Estimates, from a fitted model

For each compound: ML-estimated band gap [electron volts]; ML-estimated indentation hardness [HV]; ML-estimated enthalpy of formation [eV atom⁻¹]; ML-estimated volume per atom [Å³]; ML-estimated melting point [kelvin]
S0.95Sb0.05O3 is 3.51 255 -1.21 13.8 419
LiTa₂GaO₇ is 4.40 967 -2.77 11.8 1636
Cd₁.₉₅Ni₀.₀₅O is 1.14 282 -0.76 17.1 1023
Pr₀.₉₄Eu₀.₀₆H₃O₃ is 5.19 333 -2.08 9.7 942
CsCoAsO₄ is 3.35 363 -1.71 17.6 1268
Li₂NiSn₃Se₈ is 0.90 184 -0.62 24 905
Fe₀.₀₁Sc₀.₉₉F₃ is 7.23 287 -4.21 16.3 1788
Pr₂Mg₃Ge₆P₁₂ is 1.13 626 -0.52 21 1294
Cr₂Fe₃.₈Rh₀.₂Pb₄S₁₃ is 0.65 168 -0.61 21 1152
B₀.₉₅Al₀.₀₅P is 2.13 2512 -0.54 12.2 2220
Sr₂C(NF)₂ is 4.87 295 -2.29 16.7 1450
AgGe₃K₂Se₆ is 1.85 133 -0.62 28 790
Rb₀.₀₂K₀.₉₈H is 5.11 65 -0.30 23 835
LiFeAs₁.₉P₀.₁O₇ is 2.48 585 -1.71 11.9 1136
In₂Ge₁.₉₆Se₀.₀₄O₇ is 4.16 829 -1.92 12.6 1720
Hg₃K₂Se₄ is 1.86 73 -0.67 29 942
La₃As₂O₁₀ is 5.09 522 -2.91 13.8 1896
P₀.₉₈As₀.₀₂F₅ is 9.66 138 -2.72 13.9 191
Y₂GeS₀.₀₅Se₀.₉₅O₇ is 5.06 697 -2.67 13.0 1596
Sr₃W₂O₉ is 3.95 587 -2.87 13.2 1749
Ca₃Ta₄O₁₃ is 4.10 827 -3.27 12.7 2138
Ba₂C is 1.04 142 -0.02 36 1120
KSbAs2O6 is 3.68 286 -1.58 16.8 870
SmIn3S6 is 1.11 265 -1.15 22 1338
Cs₂NaRhF₆ is 3.28 260 -2.65 16.9 1070
Zn0.7Mg0.3S is 4.01 221 -1.24 21 1689
BaZnSeO is 3.33 305 -2.03 22 1479
BaGa3Cu3N8 is 1.60 913 -0.20 12.6 1385
CsNa₃O₂ is 3.03 181 -1.38 17.9 1012
GaP0.1Sb0.9 is 0.75 472 -0.24 28 973
Bi₂SeI₂O is 1.18 107 -0.68 28 811
P2₁/c Eu₂FeCrO₆ is 1.60 1188 -2.80 11.4 2058